Learned estimates of DFT results for possibly hypothetical materials

[ML-HSE06 with spin–orbit coupling] In₀.₁₈₇₅Al₀.₄₃₇₅Ga₀.₃₇₅As/In₀.₃₁₂₅Ga₀.₆₈₇₅As heterostructure, (001) orientation, at the in-plane lattice constant of GaAs (remark: this method failed a lab check): electron barrier from the first layer into the second = -0.52 eV
[ML-HSE06 with spin–orbit coupling] Al0.375Ga0.625P/In0.375Al0.3125Ga0.3125P on GaP(110) (remark: this method failed a lab check): electron barrier from the first layer into the second = -0.23 eV